Estimated by a model fitted to DFT

| compound | space group | case | method | result |
|---|---|---|---|---|
| monoclinic HfO2 | P2_1/c, monoclinic | pair made of a La atom occupying a Hf lattice site and a P atom occupying an O lattice site | ML-estimated DFT-HSE06 | association energy (energy released on pairing) for La_Hf^{-} + P_O^{-} -> (La_Hf–P_O)^{2-} -0.11 eV |
| wurtzite GaN | - | pair made of a Ta atom occupying a Ga lattice site and a native N interstitial | ML-DFT-HSE06 | association energy (energy released on pairing) for neutral defects 2.24 eV |
| alpha-quartz SiO2 | P3221 | O on Si's site next to interstitial K | ML-DFT-HSE06 | association energy (energy released on pairing) for Fermi energy at mid-gap 1.87 eV |
| monoclinic ZrO2 | P2_1/c, monoclinic | pair made of a Be atom occupying a Zr lattice site and a Si atom occupying a Zr lattice site | ML-DFT-HSE06 | association energy (energy released on pairing) for Be_Zr^{0} + Si_Zr^{0} -> (Be_Zr–Si_Zr)^{0} 1.12 eV |
| rutile TiO2 | P42/mnm | P on Ti's site next to Si on Ti's site | ML-DFT-HSE06 | association energy (energy released on pairing) for P_Ti^{+} + Si_Ti^{0} -> (P_Ti–Si_Ti)^{+} 0.23 eV |
| ZB GaAs | - | pair made of a F atom occupying an As lattice site and N at an interstitial site | surrogate DFT-HSE06 | association energy (energy released on pairing) for F_As^{0} + N_i^{-} -> (F_As–N_i)^{-} 1.62 eV |
| rutile SnO2 | - | pair made of a Sc atom occupying a Sn lattice site and a Zn atom occupying a Sn lattice site | surrogate DFT-HSE06 | association energy (energy released on pairing) for Sc_Sn^{-} + Zn_Sn^{0} -> (Sc_Sn–Zn_Sn)^{-} 0.85 eV |
| 4H-SiC | - | pair made of a Ba atom occupying a Si lattice site and a Sb atom occupying a C lattice site | estimated DFT-HSE06 | association energy (energy released on pairing) for Ba_Si^{0} + Sb_C^{+} -> (Ba_Si–Sb_C)^{+} 1.33 eV |
| ordered Hf0.5Zr0.5O2 | Pc, monoclinic | pair made of an Al atom occupying a Zr lattice site and a P atom occupying an O lattice site, an ordered alloy | estimated DFT-HSE06 | association energy (energy released on pairing) for Al_Zr^{-} + P_O^{7+} -> (Al_Zr–P_O)^{6+} 3.35 eV |
| diamond cubic Si | - | pair made of a substitutional Sc atom and F at an interstitial site | ML-predicted DFT-HSE06 | association energy (energy released on pairing) for Fermi energy at the valence band edge 1.13 eV |
| β-Ga2O3 | C2/m | vacancy of O next to interstitial Li | ML-predicted DFT-HSE06 | association energy (energy released on pairing) for Fermi energy at the conduction band edge 0.17 eV |
| theta-Al2O3 | - | pair made of a Li atom occupying an Al lattice site and a Na atom occupying an Al lattice site | surrogate DFT-HSE06 | association energy (energy released on pairing) for Fermi energy at the valence band edge 1.09 eV |
| wurtzite AlN | P6_3mc, hexagonal | pair made of a Cl atom occupying a N lattice site and an Al vacancy | ML-DFT-HSE06 | association energy (energy released on pairing) for Cl_N^{2+} + V_Al^{-} -> (Cl_N–V_Al)^{+} 3.56 eV |
| β-Si3N4 | - | pair made of a Lu atom occupying a Si lattice site and a Sn atom occupying a Si lattice site | ML-estimated DFT-HSE06 | association energy (energy released on pairing) for Lu_Si^{+} + Sn_Si^{0} -> (Lu_Si–Sn_Si)^{+} 0.18 eV |
| rhombohedral perovskite LaAlO3 | - | pair made of a W atom occupying an Al lattice site and Cu at an interstitial site | ML-DFT-HSE06 | association energy (energy released on pairing) for neutral defects 1.01 eV |
| c-In2O3 | - | pair made of a W atom occupying an In lattice site and a W atom occupying an In lattice site | estimated DFT-HSE06 | association energy (energy released on pairing) for neutral defects -0.97 eV |